Estimated by a model fitted to DFT

Compound & Method & Remark & W$_{sep}$ [J m-2] \\
\hline
TaN(10-10) (P-6m2) grown on rhombohedral GeTe(11-20) & estimated r2SCAN+rVV10 & this method failed a lab check: work of separation & 0.7 \\
cubic Laves phase PrPt$_2$(110) grown on C15 ZrW$_2$(110) & estimated r2SCAN+rVV10 & - & 4.9 \\
NaTl-type LiGa(111) grown on cubic NaCl(100) & estimated r2SCAN+rVV10 & this method failed a lab check: work of separation & 0.4 \\
cubic NaF(100) grown on MoSi2-type OsAl$_2$(101) & estimated r2SCAN+rVV10 & - & 0.78 \\
orthorhombic Ag$_3$Sn(100) grown on trigonal TiSe$_2$(0001) & estimated r2SCAN+rVV10 & - & 0.75 \\
I41/amd HfSiO4(110) on P63/mmc MoTe2(0001) & estimated r2SCAN+rVV10 & - & 0.32 \\
Sr-terminated SrMoO$_3$(001)–Au(111) interface & estimated r2SCAN+rVV10 & this method has passed no lab check, and failed one on pairs that react & 1.45 \\
hexagonal WN(10-10) grown on orthorhombic SrBi$_2$Ta$_2$O$_9$(100) & estimated r2SCAN+rVV10 & this method failed a lab check: work of separation & 0.99 \\